Learned estimates of DFT results for possibly hypothetical materials:

ML-r²SCAN run on Ta₃Cr electrode on amorphous ZrO₂ (remark: a learned potential made the glass; this method failed a lab check) finished: effective work function (EWF) = 3.93 eV
ML-r2SCAN with HSE06 band edges run on Ti₂Ni₂AlBi (I4̄2d), Te_Bi defect, under the most favorable growth conditions for the defect (remark: further charges may be stable) finished: formation energy ΔEf with the Fermi level at the center of the bandgap = -0.02 eV
ML-r2SCAN+rVV10 run on Pb3SnZn4Te8 (P-1) (remark: without LO-TO splitting) finished: highest-frequency Γ mode without LO–TO splitting = 172 1/cm
ML-r2SCAN+rVV10 with HSE06 band edges run on Cmcm YGe(010) on P-3m1 PtS2(0001) (remark: this method failed a lab check) finished: n-type SBH = 0.60 eV
ML-r²SCAN run on HoAl₃(101̄3) (P6₃/mmc) finished: γ_surf = 1.38 J/m²
ML-HSE06 run on SbO(TaO₄) (C2/c) finished: ε_inf = 4.12
ML-r2SCAN+rVV10 run on a-Sn₅₄Se₂₇Ge₁₁Si₈ (remark: a learned potential made the glass) finished: per-atom formation energy = -0.04 eV per atom
ML-r2SCAN+rVV10 with HSE06 band edges run on TiIr₃(110) on top of PbSe(100) (remark: this method failed a lab check) finished: n-type SBH = -0.05 eV
ML-r2SCAN+rVV10 run on P4/mbm Mo3B2(100) on I-42d ZnGeAs2(101) (remark: this method failed a lab check) finished: ideal work of separation = 2.95 J/m²
ML-r²SCAN run on La2SnO4(CO3) (P-1) finished: predicted E_gap = 4.05 eV
ML-GW (G₀W₀@r2SCAN) run on Ba₃(LaO₃)₂ (I4/m) finished: predicted E_gap = 4.50 eV
ML-r²SCAN run on crystalline OsRu electrode on amorphous ZrO₂ (remark: a learned potential made the glass; this method failed a lab check) finished: effective work function (EWF) = 4.60 eV
ML-r²SCAN run on MgZr5 (P4/mmm) finished: shear modulus μ = 36.3 GPa
ML-r²SCAN run on Co (P63/mmc), dilute Cs solute finished: heat of solution ΔH_sol from the pure element = 6.03 eV
ML-r2SCAN+rVV10 run on LaSe₂(0 1 0) (C2/m), from the bulk band edges finished: IP = 4.65 eV
ML-r2SCAN+rVV10 run on P63/mmc Co(10-10) on F-43m SiGe(110) (remark: this method failed a lab check) finished: ideal work of separation = 3.44 J/m²
ML-r2SCAN+rVV10 with HSE06 band edges run on Ir(110)/single-layer GaS (remark: this method failed a lab check) finished: n-type SBH = 0.93 eV
ML-r²SCAN run on TcRh4Pd (C2/m) finished: formation enthalpy = -0.02 eV per atom
ML-HSE06 run on Ca₄IrO₆ (P2) finished: formation enthalpy = -2.41 eV per atom
ML-r2SCAN on a learned potential's paths run on Zn₂TiO₄ (Pbam), Zn vacancy hopping, ion charge: 2, path: the easiest finished: migration energy = 0.38 eV
ML-r2SCAN+rVV10 run on Li₈Si₂₄Sb₈Te₃₅Se₅ (P2₁) finished: predicted E_gap = 1.00 eV
ML-r2SCAN+rVV10 run on C15H14CuIN6O2 (P-1) finished: effective mass of electrons = 6.7 m_e
ML-r2SCANh run on AlIr₃O₆ (P6₃22) finished: static dielectric constant = 11.6
ML-r²SCAN run on Sr₁₅In₆Ru₆N₂₀ (C2/c) finished: K0 = 77 GPa
ML-r2SCAN+rVV10 with HSE06 band edges run on YTaO₄(1̄11) covered by CuAu(101) finished: n-type SBH = 2.03 eV
ML-GGA-PBEsol run on Nd₃Al₄Sn₂P₂ (Immm) finished: intrinsic resistivity at 300 K = 30.2 μΩ cm
ML-r2SCAN+rVV10 and PBEsol+U run on ordered Cs₀.₅Na₀.₅Se (Pmc2₁) finished: static dielectric constant = 7.9
ML-r²SCAN run on a-Zr₀.₆₁La₀.₃₉O₀.₉₆N₀.₅₆ (remark: a learned potential made the glass) finished: ε(0) = 27.3
ML-r2SCAN+rVV10 run on Mo₅Si₃(101) covered by Ta(110) (remark: this method failed a lab check) finished: ideal work of separation = 4.90 J/m²
ML-r²SCAN run on Mo5Ge2Sb2 (Cmce), (101) surface finished: γ_surf = 1.12 J/m²
an ML model of a dielectric-dependent hybrid with spin–orbit coupling run on interface of β-AlGaO₃ with β-Ga₂O₃ (substrate: β-In₀.₂₅Ga₁.₇₅O₃(010)) (remark: this method failed a lab check) finished: valence band offset of β-AlGaO₃ with respect to β-Ga₂O₃ = -0.01 eV
ML-r²SCAN run on W3Ta on amorphous Al2O3 with 2 O/nm² between them (remark: a learned potential made the glass) finished: work of adhesion Wad for rigid separation = 2.40 J/m²